Surrogate-model predictions

{"compound": "Pnnm InS(101) on P-3m1 MgCl2(0001)", "method": "ML-predicted r2SCAN+rVV10", "work of separation [J/m²]": 0.24}